Estimated by a model fitted to DFT

Formula & Case & Theory & Remark & (-2/-4) thermodynamic transition level above the valence band edge [eV] \\
\hline
m-hafnium(IV) oxide & N$_{\mathrm{i}}$–La$_{\mathrm{Hf}}$ complex & surrogate DFT-HSE06 & shallow levels aren't counted & 3.92 \\